Fe2Ga (space group P-62m) was studied in ML-r2SCAN, where its free-carrier plasma frequency equals 5.19 eV.

Within ML-r2SCAN, NiSiAs4 (space group P21/c) is found to have a free-carrier plasma frequency of 2.15 eV.

ScTa8Nb2Al2Co2 (space group P-4) was studied in ML-r2SCAN, where its free-carrier plasma frequency equals 2.23 eV.

Within ML-r2SCAN, ScTiIrGa (space group P4mm) is found to have a free-carrier plasma frequency of 3.32 eV.

Within ML-r2SCAN, MnMo2Ti3 (space group P4/mmm, tetragonal) is found to have a free-carrier plasma frequency of 4.78 eV.

Ag2AlZn3 (space group C2/c, monoclinic) was studied in ML-r2SCAN, where its free-carrier plasma frequency equals 6.78 eV.

Within ML-r2SCAN, Ba6Bi6Au17 (space group Immm) is found to have a free-carrier plasma frequency of 2.92 eV.

GeInMn4N2 (space group P-6m2, hexagonal) was studied in ML-r2SCAN, where its free-carrier plasma frequency equals 2.69 eV.

Sr3Ca3Mg4Mn4Ag8 (space group P4/mmm) was studied in ML-r²SCAN, from the Fermi surface, where its ⟨ω_p⟩ equals 3.34 eV.

NbTi2S6 (space group P-1) was studied in ML-r2SCAN, where its free-carrier plasma frequency equals 2.08 eV.

Within ML-r2SCAN, Al6Au2Pt2Ru5Zn6 (space group Immm, orthorhombic) is found to have a free-carrier plasma frequency of 4.17 eV.

Ba2Cu3NiP8 (space group Fddd, orthorhombic) was studied in ML-r2SCAN, where its free-carrier plasma frequency equals 2.21 eV.

Ga9La11Zn4 (space group P1, triclinic) was studied in ML-r2SCAN, where its free-carrier plasma frequency equals 1.65 eV.

Within ML-r2SCAN, AlBa4Sn3 (space group Pmm2, orthorhombic) is found to have a free-carrier plasma frequency of 1.61 eV.

Within ML-r2SCAN, LaMoN2O (space group P2_1/c, monoclinic) is found to have a free-carrier plasma frequency of 3.64 eV.

Li23O48 (space group C2/m, monoclinic) was studied in ML-r2SCAN, where its free-carrier plasma frequency equals 0.56 eV.

Ba2NiPd3Sb4 (space group P-4m2, tetragonal) was studied in ML-r2SCAN, where its free-carrier plasma frequency equals 3.78 eV.

Within ML-r2SCAN, V3Ru2Mg (space group P4/mmm) is found to have a free-carrier plasma frequency of 3.11 eV.

CuGa2Al2 (space group Ia-3) was studied in ML-r2SCAN, where its free-carrier plasma frequency equals 6.91 eV.

LaZnGaAl2 (space group I4mm) was studied in ML-r2SCAN, where its free-carrier plasma frequency equals 3.84 eV.

Within ML-r2SCAN, InGaSbRh (space group P4/mmm) is found to have a free-carrier plasma frequency of 5.82 eV.

Within ML-r2SCAN, TaWZn4 (space group F-43m, cubic) is found to have a free-carrier plasma frequency of 3.48 eV.

Au3Ga3Rh2SnTi5 (space group P-42m, tetragonal) was studied in ML-r2SCAN, where its free-carrier plasma frequency equals 1.75 eV.

β-As3V4 was studied in ML-r2SCAN, where its free-carrier plasma frequency equals 1.37 eV.